Surrogate-model predictions

Formula; Method; Remark; Result
Fm-3m HoS(100) on Pnma Ir3Si4(100); estimated r2SCAN+rVV10; -; work of separation per unit area 1.97 J/m^2
silver aluminum telluride (110) [I-42d] covered by nickel subsulfide (21-31) [R32]; estimated r2SCAN+rVV10; this method failed a lab check: work of separation; work of separation per unit area 0.39 J/m^2
Fm-3m SrTe(100) on Fm-3m SrS(100); estimated r2SCAN+rVV10; -; work of separation per unit area 0.34 J/m^2
LuNiSb(100) [F-43m] covered by scandium trialuminide (100) [Pm-3m]; estimated r2SCAN+rVV10; this method failed a lab check: work of separation; work of separation per unit area 2.52 J/m^2
Pnma Fe3C(010) on P212121 GeF2(101); estimated r2SCAN+rVV10; this method failed a lab check: work of separation; work of separation per unit area 1.8 J/m^2
interface between barium(110) and aluminum fluoride (11−20); estimated r2SCAN+rVV10; this method failed a lab check: a work of adhesion's change between two substrates; interface separation energy 0.61 J/m^2
barium antimonate (11-20) [P-31m] covered by CuAu(110) [P4/mmm]; estimated r2SCAN+rVV10; this method failed a lab check: work of separation; work of separation per unit area 1.21 J/m^2
YbHg(100) [Pm-3m] covered by copper(111) [Fm-3m]; estimated r2SCAN+rVV10; -; work of separation per unit area 2.63 J/m^2
lithium oxide (111) [Fm-3m] covered by TbZn(111) [Pm-3m]; estimated r2SCAN+rVV10; this method failed a lab check: work of separation; work of separation per unit area 0.85 J/m^2
niobium arsenide (103) [I4₁md] covered by scandium monosilicide (111) [Cmcm]; estimated r2SCAN+rVV10; -; work of separation per unit area 1.92 J/m^2
Mo₃Ge(100) [Pm-3n] covered by scandium monosilicide (010) [Cmcm]; estimated r2SCAN+rVV10; -; work of separation per unit area 2.87 J/m^2
tantalum hemicarbide (0001) [P-3m1] covered by silicon ditelluride (0001) [P-3m1]; estimated r2SCAN+rVV10; -; work of separation per unit area 2.95 J/m^2
Pm-3m SrTl(111) on P312 SrGeTeO6(0001); estimated r2SCAN+rVV10; this method failed a lab check: work of separation; work of separation per unit area 1.61 J/m^2
ZrNi₃(0001) [P6₃/mmc] covered by lithium(110) [Im-3m]; estimated r2SCAN+rVV10; -; work of separation per unit area 2.19 J/m^2
P4/mmm NbIr(100) on R-3m Pt2Te3(0001); estimated r2SCAN+rVV10; -; work of separation per unit area 1.99 J/m^2
Fm-3m Rh2P(111) on I4/mmm Sr4P2O(110); estimated r2SCAN+rVV10; this method failed a lab check: work of separation; work of separation per unit area 1.09 J/m^2